Crystal; Symmetry; Method; Lightness (L*)
VScBi2; P4/mmm; ML-r2SCAN; 76.6
YCPt2; P4/mmm; ML-r2SCAN; 73.4
NiRu3Zn4; Cmmm; ML-r2SCAN; 80.7
Hf2TiRh; C2/m; ML-r2SCAN; 79.5
ZrIrZn11; C2/m; ML-r2SCAN; 78.0
BaMg2PtIn; I4mm; ML-r2SCAN; 82.7
Ge5RuAg6; Cmmm; ML-r2SCAN; 83.5
GdPt2Ag; P63/mmc; ML-r2SCAN; 77.7
Pt4CuSe; P21/m; ML-r2SCAN; 83.5
Ca3Zn3Ge2; Cmcm; ML-r2SCAN; 77.8
Cu8Ge2Sb; C2/m; ML-r2SCAN; 83.3
LiTiZn2Ga2; P-3m1; ML-r2SCAN; 76.0
Zr4Ru3Pd; Pmmm; ML-r2SCAN; 74.8
La2Co2In; Cmmm; ML-r2SCAN; 79.6
Zn11Sn; P4/mbm; ML-r2SCAN; 94.5
La2NAu; Amm2; ML-r2SCAN; 62.5
Ti2Zn3; P4/m; ML-r2SCAN; 77.5
Y2Pd3AlSi4; P-4m2; ML-r2SCAN; 74.6
Mn4Ni9Cd8; P4/m; ML-r2SCAN; 78.0
Cs2Mg2Pd8Rh; R3m; ML-r2SCAN; 78.6
MgTi2CoBiAsS4; Amm2; ML-r2SCAN+rVV10; 69.6
Ba2Pd2InSn3; Cm; ML-r2SCAN; 72.7
La2Rh5S3; P4/mbm; ML-r2SCAN; 75.1
Ba2Zn5Pt3; P-4m2; ML-r2SCAN; 80.2